formula, theory, remark, electron barrier from the first layer into the second [eV]
interface of KxAg1−xNbO3 (x = 0.5) with LaAlxSc1−xO3 (x = 0.75) grown on SrTiO3(001), an ML model of a dielectric-dependent hybrid + SOC, this method failed a lab check, 3.01
interface of NaTaO3 with YAlxSc1−xO3 (x = 0.5) grown on BaHf0.25Ti0.75O3(001), an ML model of a dielectric-dependent hybrid + SOC, this method failed a lab check, 2.42